Surrogate-model predictions for materials that may not exist:

At the ML-r2SCAN level, rubidium tetrachlorozincate (Rb$_2$ZnCl$_4$) in Cc shows an electronic permittivity of 2.5. According to ML-HSE06, SrHfN$_2$ in P2$_1$/c has an electronic permittivity of 5.4. At the ML-HSE06, on the structure from r2SCAN+U level, Ni2CoMoO6 in No. 2 shows an electronic permittivity of 5.5. According to ML-r2SCAN, Sn$_3$MoO$_6$ in C2/c has an electronic permittivity of 5.9. At the ML-r2SCAN and r2SCAN+rVV10 level, ordered ZnTe$_{0.75}$S$_{0.25}$ in Pmn2$_1$ shows an electronic permittivity of 7.2. At the ML-r2SCAN level, KScMo12S26 in Cc shows an electronic permittivity by r2SCAN of 9. According to ML-HSE06, on the structure from r2SCAN, Rb2Al2C2SeS in Pc has an electronic permittivity in HSE06 of 4.1. At the ML-r2SCAN level, Ba$_7$Al$_{16}$SnO$_{32}$ in P3 shows an electronic permittivity of 3.0. At the ML-r2SCAN level, Mg$_2$Sc$_3$CrS$_8$ in R$\bar{3}$m shows an electronic permittivity by r2SCAN of 6.1. At the ML-r2SCAN level, neodymium oxyselenide (Nd$_2$O$_2$Se) in P$\bar{3}$m1 shows an electronic permittivity of 5.2. At the ML-r2SCAN and r2SCAN+rVV10 level, Sb2H4Cl2Pt in P-1 shows an electronic permittivity of 5.7. At the ML-HSE06 level, Sr$_3$FeNb$_2$O$_9$ in I$\bar{4}$ shows an electronic permittivity of 4.5. At the ML-r2SCAN+U and HSE06 level, MnV$_2$O$_7$ in Cc shows an electronic permittivity of 4.9. At the ML-HSE06 level, Os(O$_2$)F$_4$ in P$\bar{1}$ shows an electronic permittivity of 2.6. At the ML-r2SCAN level, Li2Sn5HgPbO10 in R-3 shows an electronic permittivity of 5.0. At the ML-HSE06 level, Ba$_2$HfO$_4$ in Pnma shows an electronic permittivity of 3.4.